{"compound": "BeS", "space_group": "P63mc", "system": "As on S's site", "method": "an ML model of the study of a defect (r2SCAN+rVV10, against HSE06's band edges, with one trapped carrier's self-interaction removed)", "remark": "further charges may be stable", "formation energy of the defect with the Fermi level at mid-gap, under growth conditions that favour it [eV]": 0.8}
{"compound": "zinc blende MgTe", "system": "interstitial germanium, at the chemical potential limit most favorable to the defect", "method": "ML-r2SCAN+rVV10 with HSE06 band edges", "remark": "further charges may be stable", "formation energy for E_F in the middle of the band gap [eV]": 2.7}
{"compound": "BaRa3F8", "space_group": "Pm-3m, #221", "system": "native barium interstitial, at the chemical potential limit most favorable to the defect", "method": "ML-r2SCAN with HSE06 band edges", "remark": "further charges may be stable", "formation energy for E_F in the middle of the band gap [eV]": -1.9}
{"compound": "BeGeAsP", "space_group": "Cc, #9", "system": "carbon substitutional on phosphorus", "method": "an ML model of the study of a defect (r2SCAN, against HSE06's band edges)", "remark": "further charges may be stable", "formation energy of the defect with the Fermi level at mid-gap, under growth conditions that favour it [eV]": 1.8}
{"compound": "ordered Mg0.5Zn0.5Te", "space_group": "I-42d, #122", "system": "lithium substitutional on magnesium, at the chemical potential limit most favorable to the defect", "method": "ML-r2SCAN+rVV10 with HSE06 band edges", "remark": "further charges may be stable", "formation energy for E_F in the middle of the band gap [eV]": -0.1}
{"compound": "CdSiAsSb", "space_group": "I212121, #24", "system": "praseodymium substitutional on cadmium, at the chemical potential limit most favorable to the defect", "method": "ML-r2SCAN with HSE06 band edges", "remark": "further charges may be stable", "formation energy for E_F in the middle of the band gap [eV]": 2.0}
{"compound": "Ca5Ge3O11", "space_group": "P-1, #2", "system": "antimony substitutional on germanium", "method": "an ML model of the study of a defect (r2SCAN, against HSE06's band edges)", "remark": "further charges may be stable", "formation energy of the defect with the Fermi level at mid-gap, under growth conditions that favour it [eV]": 1.2}
{"compound": "Ca4Ta2O9", "space_group": "P21/c", "system": "Li on Ca's site, in the growth that favours it most", "method": "ML-r2SCAN with HSE06 band edges", "remark": "further charges may be stable", "formation energy for E_F in the middle of the band gap [eV]": 0.0}
{"compound": "BaSi7N10", "space_group": "Pc, #7", "system": "iodine substitutional on nitrogen, at the chemical potential limit most favorable to the defect", "method": "ML-r2SCAN with HSE06 band edges", "remark": "further charges may be stable", "formation energy for E_F in the middle of the band gap [eV]": 5.4}
{"compound": "Bi2O3", "space_group": "P21/c", "system": "Pb on Bi's site, in the growth that favours it most", "method": "ML-r2SCAN with HSE06 band edges", "remark": "further charges may be stable", "formation energy for E_F in the middle of the band gap [eV]": 0.1}
{"compound": "YTaO4", "space_group": "P2/c", "system": "Sn on Y's site", "method": "an ML model of the study of a defect (r2SCAN, against HSE06's band edges)", "remark": "further charges may be stable", "formation energy of the defect with the Fermi level at mid-gap, under growth conditions that favour it [eV]": 0.6}
{"compound": "La3CuO6", "space_group": "Cmc21, #36", "system": "oxygen vacancy defect", "method": "an ML model of the study of a defect (r2SCAN, against HSE06's band edges)", "remark": "further charges may be stable", "formation energy of the defect with the Fermi level at mid-gap, under growth conditions that favour it [eV]": 0.6}
{"compound": "CuTaS3", "space_group": "Pnma", "system": "Mg on Cu's site, in the growth that favours it most", "method": "ML-r2SCAN with HSE06 band edges", "remark": "further charges may be stable", "formation energy for E_F in the middle of the band gap [eV]": 0.7}
{"compound": "CaIn2S4", "space_group": "Cccm", "system": "interstitial H, in the growth that favours it most", "method": "ML-r2SCAN with HSE06 band edges", "remark": "further charges may be stable", "formation energy for E_F in the middle of the band gap [eV]": 1.3}
{"compound": "BaSn(PO4)2", "space_group": "C2/m, #12", "system": "aluminum substitutional on tin, at the chemical potential limit most favorable to the defect", "method": "ML-r2SCAN with HSE06 band edges", "remark": "further charges may be stable", "formation energy for E_F in the middle of the band gap [eV]": -0.2}
{"compound": "Sr3GeO4(O2)", "space_group": "Pbcn", "system": "O on Ge's site, in the growth that favours it most", "method": "ML-r2SCAN with HSE06 band edges", "remark": "further charges may be stable", "formation energy for E_F in the middle of the band gap [eV]": 2.8}
{"compound": "BaSi6ON8", "space_group": "Imm2, #44", "system": "nitrogen-on-silicon antisite defect, at the chemical potential limit most favorable to the defect", "method": "ML-r2SCAN with HSE06 band edges", "remark": "further charges may be stable", "formation energy for E_F in the middle of the band gap [eV]": 7.6}
{"compound": "SrMgAs2O7", "space_group": "P-1, #2", "system": "oxygen vacancy defect, at the chemical potential limit most favorable to the defect", "method": "ML-r2SCAN with HSE06 band edges", "remark": "further charges may be stable", "formation energy for E_F in the middle of the band gap [eV]": 0.8}
{"compound": "Ba3CdU2S9", "space_group": "P-3m1", "system": "interstitial S, in the growth that favours it most", "method": "ML-r2SCAN+rVV10 with HSE06 band edges", "remark": "further charges may be stable", "formation energy for E_F in the middle of the band gap [eV]": 0.9}
{"compound": "RbBeCdH3Cl2", "space_group": "Pnma", "system": "Rb on Cd's site, in the growth that favours it most", "method": "ML-r2SCAN+rVV10 with HSE06 band edges", "remark": "further charges may be stable", "formation energy for E_F in the middle of the band gap [eV]": 2.3}
{"compound": "BaZn3S4", "space_group": "P-43m, #215", "system": "interstitial hydrogen, at the chemical potential limit most favorable to the defect", "method": "ML-r2SCAN with HSE06 band edges", "remark": "further charges may be stable", "formation energy for E_F in the middle of the band gap [eV]": 1.4}
{"compound": "LiGeBO4", "space_group": "I-4, #82", "system": "bismuth substitutional on oxygen, at the chemical potential limit most favorable to the defect", "method": "ML-r2SCAN with HSE06 band edges", "remark": "further charges may be stable", "formation energy for E_F in the middle of the band gap [eV]": 4.3}
{"compound": "Bi2Ti4O11", "space_group": "C2/c", "system": "N on O's site, in the growth that favours it most", "method": "ML-r2SCAN with HSE06 band edges", "remark": "further charges may be stable", "formation energy for E_F in the middle of the band gap [eV]": 2.8}
{"compound": "ordered Ga0.5Al0.5Se", "space_group": "P-6m2, #187", "system": "terbium substitutional on aluminum, at the chemical potential limit most favorable to the defect", "method": "ML-r2SCAN with HSE06 band edges", "remark": "further charges may be stable", "formation energy for E_F in the middle of the band gap [eV]": 1.5}
{"compound": "Sc2Se3", "space_group": "Fddd, #70", "system": "arsenic substitutional on selenium", "method": "an ML model of the study of a defect (r2SCAN, against HSE06's band edges, with one trapped carrier's self-interaction removed)", "remark": "further charges may be stable", "formation energy of the defect with the Fermi level at mid-gap, under growth conditions that favour it [eV]": 1.1}
{"compound": "CaMoO4", "space_group": "I41/a, #88", "system": "fluorine substitutional on oxygen, at the chemical potential limit most favorable to the defect", "method": "ML-r2SCAN with HSE06 band edges", "remark": "further charges may be stable", "formation energy for E_F in the middle of the band gap [eV]": 0.2}
{"compound": "ordered In0.75Al0.25As", "space_group": "P-43m, #215", "system": "cadmium substitutional on indium, at the chemical potential limit most favorable to the defect", "method": "ML-r2SCAN+rVV10 with HSE06 band edges", "remark": "further charges may be stable", "formation energy for E_F in the middle of the band gap [eV]": 0.3}
{"compound": "AgAlTeSe", "space_group": "I212121, #24", "system": "fluorine substitutional on selenium", "method": "an ML model of the study of a defect (r2SCAN+rVV10, against HSE06's band edges, with one trapped carrier's self-interaction removed)", "remark": "further charges may be stable", "formation energy of the defect with the Fermi level at mid-gap, under growth conditions that favour it [eV]": 1.9}
{"compound": "BeGeO3", "space_group": "Cmcm", "system": "interstitial Mg", "method": "an ML model of the study of a defect (r2SCAN, against HSE06's band edges)", "remark": "further charges may be stable", "formation energy of the defect with the Fermi level at mid-gap, under growth conditions that favour it [eV]": 3.4}
{"compound": "Nb2S9", "space_group": "P-1, #2", "system": "fluorine substitutional on sulfur, at the chemical potential limit most favorable to the defect", "method": "ML-r2SCAN+rVV10 with HSE06 band edges", "remark": "further charges may be stable", "formation energy for E_F in the middle of the band gap [eV]": 0.3}
{"compound": "post-titanite CaGe2O5", "system": "promethium substitutional on calcium, at the chemical potential limit most favorable to the defect", "method": "ML-r2SCAN with HSE06 band edges", "remark": "further charges may be stable", "formation energy for E_F in the middle of the band gap [eV]": -1.0}